ML estimates for real and hypothetical materials (not calculations)

[ML-r²SCAN] NbIr6Ga (Fm-3m): V/N = 14.5 Å³/atom
[ML-r²SCAN] In3VO6 (R-3, no. 148): Poisson ratio = 0.338
[ML-r2SCAN+rVV10] BaAgTeF (P4/nmm, no. 129): hole effective mass along the c axis = 7.0 m_0
[ML-r2SCAN+rVV10] ZrCoNiGa (F-43m, no. 216): energy of cohesion = 5.24 eV/atom
[ML-r²SCAN] Y2CuZn (Fm-3m, no. 225): reflectance (λ = 650 nm) = 45.3 %
[ML-r²SCAN] Mg3Ge (I4/mmm, no. 139): TD = 365 K
[ML-r2SCAN+rVV10] Ag2Li2ThS4 (C2/m, no. 12): crystallographic density Dx = 5.24 g/cc
[ML-r2SCAN+rVV10] MgBe14Sn6Sb3P15 (P2_1, no. 4): maximum phonon gap = 42 cm-1
[ML-r2SCAN+rVV10] TeIr3Ru2O14 (P-1): energy gain of the FM state over the most stable alternative spin configuration = -10 meV per magnetic atom
[ML-r²SCAN] Pd3Ag13 (Amm2, no. 38): CIE 1976 lightness = 84.0
[ML-r2SCAN shifted to the HSE06 gap] Ra2LuNbO6 (Fm-3m, no. 225): refractive index n (λ = 589 nm) = 2.14
[ML-r²SCAN] NdHg2 (P6/mmm, no. 191): solar absorptance at zero transmittance = 40.9 %
[ML-r²SCAN] SnGeClF3 (P213): non-SOC r2SCAN band gap = 4.27 eV
[ML-r2SCAN+rVV10] K2TiO3 (potassium metatitanate) (P2_13, no. 198): magnetization M = 0.000 μ_B/atom
[ML-HSE] CaIrO4 (P-1, no. 2): reflectance R (hν < Eg) = 0.185
[ML-r2SCAN+rVV10 and r2SCAN] Sr(NF6)F (P1, no. 1): largest squared thickness coupling factor = 5.41 %